Compound, Functional, Remark, Hole barrier from the first layer into the second [eV]
"GaAs0.0625P0.375Sb0.5625/InAlAs (In content 43.75%) heterojunction, strained to InP (001)", ML-HSE06 + spin-orbit coupling, this method failed a lab check, 0.67
Zn0.125Cd0.4375Mg0.4375S/GaSb on GaAs(001), ML-HSE06 + spin-orbit coupling, this method failed a lab check, -2.49
"ZnCdSe (Zn content 56.25%)/gallium arsenide heterojunction, strained to InP (110)", ML-HSE06 + spin-orbit coupling, this method failed a lab check, -1.01
"In0.6875Al0.3125As0.6875P0.3125/In0.3125Al0.6875As0.875Sb0.125 heterojunction, strained to GaSb (001)", ML-HSE06 + spin-orbit coupling, this method failed a lab check, -0.11